Approximate values from a learned model for known or invented materials.

At the ML-r2SCAN+rVV10 level, gallium-aluminum-sulfur glass (59 at.% Ga, 13 at.% Al and 28 at.% S) (remark: a learned potential made the glass) shows a material density of 4.22 g cm⁻³. According to ML-r²SCAN, copper-aluminum-boron-phosphorus glass (26 at.% Cu, 13 at.% Al, 42 at.% B and 19 at.% P) (remark: a learned potential made the glass) has a material density of 4.64 g cm⁻³. According to ML-r2SCAN+rVV10, B₂₃.₇Al₉.₃Si₅.₈O₆₁.₂ glass (remark: a learned potential made the glass) has a material density of 2.10 g cm⁻³. At the ML-r²SCAN level, tungsten-niobium-boron glass (69 at.% W, 12 at.% Nb and 19 at.% B) (remark: a learned potential made the glass) shows a material density of 15.89 g cm⁻³. According to ML-r2SCAN+rVV10, La₁₄Zr₁₀.₉Y₈.₆Sr₅.₄O₆₁.₁ glass (remark: a learned potential made the glass) has a material density of 5.52 g cm⁻³. At the ML-r2SCAN+rVV10 level, amorphous Pb54Zn46 oxide (remark: a learned potential made the glass) shows a material density of 7.46 g cm⁻³. According to ML-r2SCAN+rVV10, germanium-antimony-selenium glass (17 at.% Ge, 19 at.% Sb and 64 at.% Se) (remark: a learned potential made the glass) has a material density of 4.63 g cm⁻³. At the ML-r2SCAN+rVV10 level, Si₂₇.₈Al₁₁.₉O₃₃.₇N₂₆.₅ glass (remark: a learned potential made the glass) shows a material density of 2.85 g cm⁻³. At the ML-r2SCAN+rVV10 level, Nb₂₀.₈Ta₅.₈Si₂.₃O₇₁.₁ glass (remark: a learned potential made the glass) shows a material density of 4.59 g cm⁻³. At the ML-r2SCAN+rVV10 level, B₂₂.₃Si₉.₄Ca₃.₄Ta₂.₆O₆₂.₃ glass (remark: a learned potential made the glass) shows a material density of 2.62 g cm⁻³. According to ML-r²SCAN, cobalt-silicon-boron-nitrogen glass (13 at.% Co, 16 at.% Si, 23 at.% B and 48 at.% N) (remark: a learned potential made the glass) has a material density of 3.33 g cm⁻³. According to ML-r2SCAN+rVV10, germanium-tellurium-selenium glass (33 at.% Ge, 2 at.% Te and 65 at.% Se) (remark: a learned potential made the glass) has a material density of 4.17 g cm⁻³. At the ML-r2SCAN+rVV10 level, In₁₅.₁Hf₁₅.₁Ge₅.₇O₆₄.₂ glass (remark: a learned potential made the glass) shows a material density of 7.57 g cm⁻³. At the ML-r2SCAN+rVV10 level, gallium-germanium-antimony-sulfur glass (11 at.% Ga, 23 at.% Ge, 28 at.% Sb and 38 at.% S) (remark: a learned potential made the glass) shows a material density of 4.52 g cm⁻³. At the ML-r2SCAN+rVV10 level, Si₃₂.₂B₄O₅₁.₁N₁₂.₈ glass (remark: a learned potential made the glass) shows a material density of 2.32 g cm⁻³. According to ML-r2SCAN+rVV10, Si₁₃.₇Y₁₃P₇.₅O₆₅.₈ glass (remark: a learned potential made the glass) has a material density of 3.53 g cm⁻³. According to ML-r2SCAN+rVV10, germanium-silicon-selenium glass (32 at.% Ge, 32 at.% Si and 36 at.% Se) (remark: a learned potential made the glass) has a material density of 4.03 g cm⁻³. At the ML-r2SCAN+rVV10 level, amorphous Ta53La28Nb19 oxide (remark: a learned potential made the glass) shows a material density of 6.79 g cm⁻³. According to ML-r2SCAN+rVV10, Al₄₅.₇O₂₆.₁N₂₈.₃ glass (remark: a learned potential made the glass) has a material density of 3.08 g cm⁻³. At the ML-r2SCAN+rVV10 level, La₃₀.₃Y₁₅.₆O₂₄.₉N₂₉.₂ glass (remark: a learned potential made the glass) shows a material density of 5.72 g cm⁻³. At the ML-r2SCAN+rVV10 level, Al₁₈.₃Si₁₅.₈Zr₆.₅O₃₃.₈N₂₅.₅ glass (remark: a learned potential made the glass) shows a material density of 3.47 g cm⁻³. According to ML-r²SCAN, amorphous Co48Ni36B16 (remark: a learned potential made the glass) has a material density of 8.50 g cm⁻³. At the ML-r2SCAN+rVV10 level, Si₂₄.₁Al₁₆O₃₅.₃N₂₄.₆ glass (remark: a learned potential made the glass) shows a material density of 2.89 g cm⁻³. According to ML-r2SCAN+rVV10, zirconium-tungsten glass (72 at.% Zr and 28 at.% W) (remark: a learned potential made the glass) has a material density of 9.18 g cm⁻³. At the ML-r²SCAN level, iron-cobalt-tantalum glass (50 at.% Fe, 31 at.% Co and 19 at.% Ta) (remark: a learned potential made the glass) shows a material density of 10.54 g cm⁻³. According to ML-r²SCAN, amorphous Mo41Na22Li20Bi17 (remark: a learned potential made the glass) has a material density of 6.03 g cm⁻³. At the ML-r2SCAN+rVV10 level, amorphous Zn38Sb31P31 oxide (remark: a learned potential made the glass) shows a material density of 4.61 g cm⁻³. According to ML-r2SCAN+rVV10, P₂₂.₉₁Al₇.₄₃Zn₀.₆₂O₆₉.₀₄ glass (remark: a learned potential made the glass) has a material density of 2.48 g cm⁻³. According to ML-r2SCAN+rVV10, Hf₁₆.₂Y₁₅.₄Zr₄.₃O₆₄.₁ glass (remark: a learned potential made the glass) has a material density of 7.22 g cm⁻³. At the ML-r2SCAN+rVV10 level, ITZO glass (In:Zn:Sn = 46:46:8) (remark: a learned potential made the glass) shows a material density of 6.40 g cm⁻³. At the ML-r2SCAN+rVV10 level, germanium-antimony-tellurium glass (12 at.% Ge, 29 at.% Sb and 59 at.% Te) (remark: a learned potential made the glass) shows a material density of 5.76 g cm⁻³. At the ML-r²SCAN level, cobalt-tin-aluminum-boron glass (62 at.% Co, 15 at.% Sn, 9 at.% Al and 14 at.% B) (remark: a learned potential made the glass) shows a material density of 7.87 g cm⁻³.